Compound & Functional & Remark & ΔVt [V] \\
\hline
amorphous SiO$_2$/HfO$_2$ gate stack with 50% Mg–50% Lu oxide dipole layer & ML-r2SCAN meta-GGA & a learned potential made the glass; this method failed a lab check; the HfO2 is largely crystalline & -0.28 \\